Output of a DFT surrogate for real and hypothetical materials (not simulated directly):

Formula; Space group; System; Theory; Remark; Result
Gd6TeO12; Pmmn; -; ML-r2SCAN and PBEsol+U; -; electronic permittivity 4.36
Cs₃AgAu₂Bi₂; C2/m; -; ML-HSEsol; -; estimated band gap 1.53 eV
ZnBe2Se3; Cc; S on Se's site; an ML model of the study of a defect (r2SCAN, against HSE06's band edges, with one trapped carrier's self-interaction removed); further charges may be stable; defect's formation energy in mid-gap, under the growth that favours it 0.18 eV
Ti(0001) contact to BiOI monolayer; -; -; ML-r2SCAN+rVV10; -; unrelaxed work of separation 1.22 J/m²
a-B₀.₈Ti₀.₂O₁.₁₆N₀.₂₉–WS₂ monolayer interface; -; -; ML-r2SCAN with hybrid band edges; "a learned potential made the glass; this method failed a lab check"; electron barrier 1.29 eV
InAs0.375P0.625/AlSb on In0.1875Al0.8125Sb(001); -; -; ML-HSE06 with spin–orbit coupling; this method failed a lab check; electron barrier from the first layer into the second 1.19 eV
Na4Ba4(C2O4)3F6; P-1; -; ML-r2SCAN; -; hole mass 12.1 m_e
amorphous 66.7SiO₂–30Al₂O₃–3.3Ta₂O₅ (mol%); -; -; ML-HSE06; a learned potential made the glass; estimated gap with tail states 5.52 eV